Surrogate-model predictions for materials that may not exist.

Calculations on rhombohedral NaBiO3 in R-3c, rhombohedral with ML-r2SCAN yield a Fröhlich coupling constant α for holes of 5.6.
With ML-r2SCAN, we obtain for cubic Sr2ScSbO6 in Fm-3m, cubic a Fröhlich coupling constant α for holes of 4.4.
With ML-r2SCAN+rVV10 and r2SCAN, we obtain for monoclinic Ag2GeSeS2 in Cc, monoclinic a Fröhlich coupling constant α for holes of 0.82.
With ML-r2SCAN, we obtain for monoclinic LaSc15O24 in C2, monoclinic a Fröhlich coupling constant α for holes of 5.0.